Neural-network predictions (not simulated directly).

We ran ML-r2SCAN on the (11-20) face of Na₅₃N₁₈H (P3m1, trigonal) and found that its surface energy is 0.3 J/m². We ran ML-r2SCAN on the Y-Ir-Cu-Al compound Y₂Ir₃CuAl₄ (P-4m2, tetragonal) and found that its predicted band gap is 0.0 eV. We ran ML-r2SCAN+rVV10 on Cu3Au(111) on ZrO2-ended BaZrO3(001) (cubic perovskite structure) (remark: this method failed a lab check) and found that its work of separation is 1.0 J/m². When the junction between SrZr₀.₂₅Hf₀.₇₅O₃ and yttrium scandate grown on SrTiO₃(001) is calculated with an ML model of a dielectric-dependent hybrid with spin–orbit coupling (remark: this method failed a lab check), the electron barrier from the first layer into the second is 1.1 eV.